* YbGaTc2Ge2B4 (P-3m1): ML-DFT (r2SCAN) highest plasma frequency 3.09 eV
* Mg8Ga6Cu3Ge9O6 (P-4m2): ML-DFT (r2SCAN) highest plasma frequency 4.66 eV
* CaCu15Si3Ni3Au2 (P6/mmm): ML-DFT (r2SCAN) highest plasma frequency 4.99 eV
* Ag5Zn4 (P1): ML-DFT (r2SCAN) highest plasma frequency 7.93 eV
* LaNi2P2 (P4/nmm): ML-DFT (r2SCAN) highest plasma frequency 4.07 eV
* Sr2MgPt3Sn4 (P-4m2): ML-DFT (r2SCAN) highest plasma frequency 5.18 eV
* Y3Ir2PdAl3 (P-62m): ML-DFT (r2SCAN) highest plasma frequency 5.14 eV
* Rh5Ga2P (Pbam): ML-DFT (r2SCAN) highest plasma frequency 3.12 eV
* Ba2ZnAl4Ga3 (P-4m2): ML-DFT (r2SCAN) highest plasma frequency 4.16 eV
* Hf16Ti2Mn3Zn (Cmmm): ML-DFT (r2SCAN) highest plasma frequency 2.43 eV
* Pt5Co2Al (Pbam): ML-DFT (r2SCAN) highest plasma frequency 4.19 eV
* Y3PdAu2In3 (P-62m): ML-DFT (r2SCAN) highest plasma frequency 5.43 eV
* Sr2PdCuAs4 (Amm2): ML-DFT (r2SCAN) highest plasma frequency 6.18 eV
* Zr2AlAu (Pmmm): ML-DFT (r2SCAN) highest plasma frequency 5.20 eV
* LaAgGaGe (Cmmm): ML-DFT (r2SCAN) highest plasma frequency 4.70 eV
* In2MnPd4Zn (R-3m): ML-DFT (r2SCAN) highest plasma frequency 6.70 eV
* Ir5Ba3 (Pbam): ML-DFT (r2SCAN) highest plasma frequency 3.21 eV
* Ta3Nb2Cr (Cmmm): ML-DFT (r2SCAN) highest plasma frequency 6.68 eV
* Y2MnZnC (P4/mmm): ML-DFT (r2SCAN) highest plasma frequency 3.14 eV
* LiSc2 (Imma): ML-DFT (r2SCAN) highest plasma frequency 2.34 eV
* Ag14GaCu (Amm2): ML-DFT (r2SCAN) highest plasma frequency 7.26 eV
* TaMnSb (P4/nmm): ML-DFT (r2SCAN) highest plasma frequency 3.24 eV
* Y3Th2Ag4Rh3 (R3): ML-DFT (r2SCAN) highest plasma frequency 2.86 eV
* KAu5In9 (P6_3/mmc): ML-DFT (r2SCAN) highest plasma frequency 4.83 eV